Estimates, from a fitted model

# ML-estimated lattice constant c [Å]; ML-estimated volume per atom [Å³ per atom]; ML-estimated isotropic shear modulus [GPa]; ML-estimated thermal conductivity [W/(m K)]
Tl₄PbBr₆ (R3̄c, rhombohedral): 14.77, 33.6, 7.5, 0.278
CeSiNO5 (P31): 7.26, 13.01, 36.8, 2.69
Cu₇SnGe₁₀ (P3̄1m, trigonal): 9.32, 16.27, 37.6, 27.0
YbPSe4 (I41/acd): 12.52, 26.0, 15.2, 1.46
Mn₂O₃Sb₂Y₂ (I4/mmm, tetragonal): 14.61, 17.82, 33.5, 7.1
Eu₂Ag₆P₅ (I4/mmm, tetragonal): 11.74, 19.52, 30.2, 6.2
EuFeNiAs₂ (I4/mmm, tetragonal): 10.38, 18.00, 34.6, 6.9
Sr₂Mn₃Cu₉P₇ (P6̄, hexagonal): 4.206, 15.17, 48.7, 3.03
In₀.₉Bi₀.₁ (I4/mmm, tetragonal): 4.599, 26.8, 7.7, 23.9
LuFe6W6 (P6/mmm): 6.77, 14.08, 108, 9.5
BaMgAsH (P4/nmm): 8.03, 22.9, 29.6, 2.78
Li₂Ca₂Nb₃O₁₀ (I4/mmm, tetragonal): 18.00, 12.06, 64, 2.16
Ba₂B₂TaH₃F₁₈ (P6₃/mmc, hexagonal): 9.69, 13.25, 10.7, 1.40
DyAl2.96Ge0.04 (P63/mmc): 7.31, 19.35, 53, 29.8
LiLaCl₄ (I4₁/a, tetragonal): 9.09, 24.5, 13.6, 1.58
Nd2(Co2Ge)3 (P-62m): 5.66, 15.35, 56, 7.0
Zn₀.₆₅Sn₁.₃₅ (P4/mmm, tetragonal): 6.29, 23.9, 19.4, 45.2
BaGa3Cu (I4mm): 10.59, 21.4, 34.0, 25.5
ZrAgBi (P6₃mc, hexagonal): 7.68, 22.0, 36.6, 5.2
Ca₄Cu₂N₄Sr (P4/ncc, tetragonal): 10.06, 18.46, 37.4, 2.80
SrNi₅ (P6/mmm, hexagonal): 3.942, 14.45, 56, 36.1
NdPd₂Ge₂ (I4/mmm, tetragonal): 10.13, 18.54, 43.2, 20.8
Ce₂Au₁.₉Cl₀.₁Pb (P4/mbm, tetragonal): 4.801, 26.1, 28.0, 4.62
LiBrO3 (R-3c): 7.97, 13.10, 20.5, 1.54